# Learned estimates of DFT results for possibly hypothetical materials (not simulated directly)

NH<sub>4</sub>PO<sub>2</sub>N<sub>2</sub>H<sub>4</sub> (No. 14) by ML-DFT (r2SCAN) → electronic contribution to the dielectric constant 2.4
Mg<sub>3</sub>Nb<sub>2</sub>O<sub>8</sub> (No. 86) by ML-hybrid DFT (HSE06) → electronic contribution to the dielectric constant 3.3
CaGa<sub>2</sub>AlON<sub>3</sub> (No. 156) by ML-DFT (r2SCAN) → electronic dielectric permittivity ε<sub>el</sub> (r2SCAN meta-GGA) 4.7
Cs<sub>2</sub>ThCl<sub>6</sub> (No. 136) by ML-DFT (r2SCAN) → electronic dielectric permittivity ε<sub>el</sub> (r2SCAN meta-GGA) 2.6
ordered Mg<sub>0.5</sub>Cd<sub>0.5</sub>Te (No. 160) by ML-r²SCANh → electronic contribution to the dielectric constant 5.9
Sr<sub>4</sub>MnRuO<sub>8</sub> (No. 65) by ML-r²SCAN+U and HSE06 → electronic contribution to the dielectric constant 4.7
Mg<sub>2</sub>Hf<sub>3</sub>O<sub>8</sub> (No. 186) by ML-r²SCANh → electronic contribution to the dielectric constant 3.5
Mg<sub>2</sub>BeO<sub>2</sub>Cl<sub>2</sub> (No. 12) by ML-HSEsol → electronic contribution to the dielectric constant 2.8
Fe<sub>3</sub>OBr<sub>5</sub> (No. 12) by ML-r²SCAN+U and HSE06 → electronic contribution to the dielectric constant 4.3
Sr7Br2F12 (P-6) by ML-hybrid DFT (HSE06) → electronic contribution to the dielectric constant 2.5
NaAg<sub>2</sub>SbS<sub>4</sub> (No. 154) by ML-DFT (r2SCAN) → electronic dielectric permittivity ε<sub>el</sub> (r2SCAN meta-GGA) 6.2
La3AuGeS7 (P63) by ML-DFT (r2SCAN) → electronic dielectric permittivity ε<sub>el</sub> (r2SCAN meta-GGA) 6.9